Compound  Functional  Remark  Work of separation W_sep [J/m2]
TiN (001)/FeB-type TiSi (210)  ML-r2SCAN+rVV10  this method failed a lab check  1.6
V (110)/tungsten carbide-type MoC (10−11)  ML-r2SCAN+rVV10  this method failed a lab check  4.9
Na (110)/rock salt-type VN (110)  ML-r2SCAN+rVV10  this method failed a lab check  1.5
Pt3Sn (111)/Ti-terminated 211 MAX-type Ti2SC (0001)  ML-r2SCAN+rVV10  this method failed a lab check  4.9
Ca (001)/CuAl2-type Ta2B (101)  ML-r2SCAN+rVV10  this method failed a lab check  2.1
CuZn (110)/Mn5Si3-type Ti5Si3 (10−10)  ML-r2SCAN+rVV10  this method failed a lab check  3.1
CuAu (101)/calcite-type CaCO3 (10−14)  ML-r2SCAN+rVV10  this method failed a lab check  0.6
Sn (100)/V-terminated A15-type V3Si (001)  ML-r2SCAN+rVV10  this method failed a lab check  2.6